Estimated by a model fitted to DFT

Crystal  Theory  Remark  Work of separation [J/m²]
Pm-3m TaIr3(100) on F-43m GaP(110)  ML-r2SCAN+rVV10  this method failed a lab check: work of separation  3.9
orthorhombic FeAl3Si2(100)/orthorhombic PtGe(001)  ML-r2SCAN+rVV10  -  2.3
P63/mmc Ti(10-10) on Pnma BaI2(001)  ML-r2SCAN+rVV10  this method failed a lab check: work of separation  0.9
tetragonal FePt(101)/rhombohedral CaCN2(01-12)  ML-r2SCAN+rVV10  this method failed a lab check: work of separation  0.7
δ-Ni2Si(101)/rhombohedral KErTe2(0001)  ML-r2SCAN+rVV10  this method failed a lab check: work of separation  0.5
Au(001) in contact with YVO4(110)  ML-r2SCAN+rVV10  this method failed a lab check: a work of adhesion's change between two substrates  0.6
hexagonal Sc5Si3(0001)/α-Ti3AlC2(0001)  ML-r2SCAN+rVV10  -  3.4
tetragonal NbP(001)/vacancy-ordered double perovskite Cs2ZrCl6(100)  ML-r2SCAN+rVV10  this method failed a lab check: work of separation  0.4
B2 VTc(110)/trigonal Rb2PtC2(10-10)  ML-r2SCAN+rVV10  this method failed a lab check: work of separation  0.6
cubic SrTl(110)/cubic Mg3NF3(100)  ML-r2SCAN+rVV10  this method failed a lab check: work of separation  0.6
cubic RuAl(110)/ferroelectric orthorhombic HfO2(100)  ML-r2SCAN+rVV10  this method failed a lab check: work of separation  1.7
bcc Nb(100)/cubic RuSi(100)  ML-r2SCAN+rVV10  this method failed a lab check: work of separation  4.8
orthorhombic OsP2(101)/cubic SnF3(100)  ML-r2SCAN+rVV10  -  0.7
P-3m1 ZrS2(0001) on P-3m1 MgI2(0001)  ML-r2SCAN+rVV10  -  0.2
α-Mg3Sb2(0001)/rhombohedral RbDyO2(0001)  ML-r2SCAN+rVV10  -  0.3
Pnma Co2Si(100) on Pm-3m LuMg(110)  ML-r2SCAN+rVV10  -  4.4